Machine-learning estimates for materials that may not exist

| formula | functional | remark | W_sep (unrelaxed) [J/m^2] |
|---|---|---|---|
| crystalline Ni3Ti/a-SiO2 interface | ML-r²SCAN | a learned potential made the glass | 2.03 |
| AlBa/a-HfSiO4 interface, interfacial oxygen 7 nm⁻² | ML-r²SCAN | a learned potential made the glass | 2.12 |
| crystalline Hf3WC4 on amorphous Al2O3 with 4.5 O/nm² between them | ML-r²SCAN | a learned potential made the glass | 2.74 |
| Pb3Mo/a-Al2O3 interface, interfacial oxygen 4.5 nm⁻² | ML-r²SCAN | a learned potential made the glass | 1.76 |
| crystalline HfTiN2/a-ZrO2 interface, interfacial oxygen 4.5 nm⁻² | ML-r²SCAN | a learned potential made the glass | 5.26 |
| crystalline AlRu/a-HfSiO4 interface, interfacial oxygen 4.5 nm⁻² | ML-r²SCAN | a learned potential made the glass | 1.66 |
| Mn3Mg/a-SiO2 interface | ML-r²SCAN | a learned potential made the glass | 1.17 |
| largely disordered MgZn/a-Al2O3 interface, interfacial oxygen 2 nm⁻² | ML-r²SCAN | a learned potential made the glass | 2.74 |
| VRh on amorphous SiO2 | ML-r²SCAN | a learned potential made the glass | 1.30 |
| Co3Hf/a-ZrO2 interface, interfacial oxygen 2 nm⁻² | ML-r²SCAN | a learned potential made the glass | 3.63 |
| Pt3Be/a-ZrO2 interface, interfacial oxygen 2 nm⁻² | ML-r²SCAN | a learned potential made the glass | 2.69 |
| crystalline Mo3TiN4/a-ZrO2 interface | ML-r²SCAN | a learned potential made the glass | 2.19 |
| largely disordered Al3Pt/a-SiO2 interface | ML-r²SCAN | a learned potential made the glass | 1.22 |
| Nb3Au on amorphous HfO2 | ML-r²SCAN | a learned potential made the glass | 2.32 |
| AlBa on amorphous Al2O3 with 4.5 O/nm² between them | ML-r²SCAN | a learned potential made the glass | 2.04 |
| Pb3W on amorphous HfO2 | ML-r²SCAN | a learned potential made the glass | 0.30 |